# Values estimated by a neural network for real and hypothetical materials

| compound | symmetry | theory | site magnetic moment (max.) [μB] |
|---|---|---|---|
| orthorhombic AcCoMn$_2$O$_6$ | Cccm | ML-r2SCAN+U+rVV10 | 3.3 |
| rhombohedral Hf$_4$V$_3$Al | R-3m | ML-r2SCAN | 2.2 |
| triclinic Al$_7$Mn$_{23}$O$_{40}$ | P-1 | ML-r2SCAN+U | 4 |
| NiFeTaO4F2 | Pna21 | ML-r2SCAN+U | 4 |